Machine-learning estimates, not calculations

| compound | method | remark | work of separation [J m⁻²] |
|---|---|---|---|
| Fm-3m InTe(111) on P-1 HfZrO4(001) [baddeleyite (001)] | ML-r2SCAN+rVV10 | this method failed a lab check: work of separation | 0.64 |
| film of P6_3/mmc Sm(0001) on P6/mmm VB2(10-12) | ML-r2SCAN+rVV10 | - | 3.68 |
| film of P4_2/mnm CrO2(100) on I4/mmm SnF4(001) | ML-r2SCAN+rVV10 | this method failed a lab check: work of separation | 0.8 |
| film of Fm-3m LuS(100) on Fm-3m Pb(100) | ML-r2SCAN+rVV10 | - | 0.94 |
| film of Fm-3m ScSe(100) on P6/mmm AlB2(10-12) | ML-r2SCAN+rVV10 | - | 1.95 |
| film of Pm-3m HoRh(110) on P2_1/m Ta2Se3(10-1) | ML-r2SCAN+rVV10 | - | 1.82 |
| film of Fm-3m Rh2P(100) on F-43m CdSe(100) | ML-r2SCAN+rVV10 | this method failed a lab check: work of separation | 2.56 |
| film of P4/mmm FePt(101) on P-3m1 Ag2F(10-10) | ML-r2SCAN+rVV10 | - | 1.75 |
| film of C2/m TiO(20-1) on Pm-3m ThRh3(100) | ML-r2SCAN+rVV10 | - | 4.7 |
| film of P4/mmm PdHg(110) on Pm-3m VTc(111) | ML-r2SCAN+rVV10 | - | 3.01 |
| film of Fd-3m SrPd2(100) on F-43m GaAs(100) | ML-r2SCAN+rVV10 | this method failed a lab check: work of separation | 2.41 |
| film of P4_2/mnm RuO2(100) on Fm-3m CdF2(111) | ML-r2SCAN+rVV10 | this method failed a lab check: work of separation | 0.95 |
| film of Fm-3m Pd(100) on P4/mmm BaNb4O6(001) | ML-r2SCAN+rVV10 | - | 1.97 |
| film of Pm-3m BaNbO3(100) on Fd-3m ZnRh2O4(100) | ML-r2SCAN+rVV10 | this method failed a lab check: work of separation | 3.79 |
| film of R-3m MoB2(10-14) on Fd-3m PrPt2(100) | ML-r2SCAN+rVV10 | - | 3.05 |
| film of P4_132 Ta3Al2C(100) on I4/mmm CaO2(001) | ML-r2SCAN+rVV10 | this method failed a lab check: work of separation | 6.91 |
| film of Fm-3m ThP(100) on Pnma PtSi(100) | ML-r2SCAN+rVV10 | - | 2.13 |
| film of P6_3/mmc Er(10-11) on Pa-3 PdAs2(100) | ML-r2SCAN+rVV10 | - | 3.4 |
| film of Cmcm TaB(010) on C2/m HgCdO2(100) | ML-r2SCAN+rVV10 | this method failed a lab check: work of separation | 3.76 |
| Fm-3m InTe(100) on Pm-3m SrTl(100) | ML-r2SCAN+rVV10 | - | 1.58 |
| film of P-42_1c Pd4Se(001) on Pm-3m ZrRu(100) | ML-r2SCAN+rVV10 | - | 5.04 |
| film of P2_1/c LaVO4(010) on Fm-3m CaO(100) | ML-r2SCAN+rVV10 | - | 0.71 |
| film of P6_3/mmc Zn(0001) on I4_1/amd WB(001) | ML-r2SCAN+rVV10 | - | 2.39 |
| film of Pnma Ru2Si(001) on I4/mmm Sr2TiO4(001) | ML-r2SCAN+rVV10 | this method failed a lab check: work of separation | 1.61 |
| film of Fm-3m Rh(100) on Immm Li2PdO2(011) | ML-r2SCAN+rVV10 | this method failed a lab check: work of separation | 1.28 |
| film of Fm-3m HfB12(100) on Pm-3m HoMg(100) | ML-r2SCAN+rVV10 | - | 4.3 |
| film of Pm-3m FeCo(110) on Fm-3m Ir2P(110) | ML-r2SCAN+rVV10 | - | 4.52 |
| film of R-3m PdCoO2(01-15) on Cmcm ZrSi2(021) | ML-r2SCAN+rVV10 | - | 3.24 |
| film of Pnma IrSi(010) on R-3 CaSnO3(01-12) | ML-r2SCAN+rVV10 | this method failed a lab check: work of separation | 2.69 |
| YVO4(110) covered by Rh(111) | ML-r2SCAN+rVV10 | this method failed a lab check: a work of adhesion's change between two substrates | 1.01 |
| film of Pm-3m CsBr(110) on P6_3/mmc K3Sb(0001) | ML-r2SCAN+rVV10 | - | 0.25 |
| film of Cmcm NbB(010) on I2_13 Hg3S2Cl2(100) | ML-r2SCAN+rVV10 | this method failed a lab check: work of separation | 3.23 |